Machine-learning estimates, not calculations

4H-carborundum in P6_3mc, C-site vanadium paired with Si-site Al; surrogate hybrid DFT (HSE06); binding energy (positive if they attract) (Al_Si(-1) + vanadium_C(+1) → Al_Si–vanadium_C(0)): 0.82 eV
anatase titanium(IV) oxide in I4_1/amd, Ti-site Y paired with Ti-site C (Y_Ti–C_Ti); surrogate hybrid DFT (HSE06) (remark: shallow levels aren't counted); transition level below conduction band (+1/0): 2.58 eV
GaP (gallium monophosphide), P-site F paired with Ga-site Cd (F_P–Cd_Ga); surrogate hybrid DFT (HSE06) (remark: shallow levels aren't counted); transition level above valence band (+1/0): 1.34 eV
cubic boron nitride, Fe interstitial paired with B-site Re (Fe_i–Re_B); ML-hybrid DFT (HSE06) (remark: shallow levels aren't counted); transition level above valence band (0/-1): 5.07 eV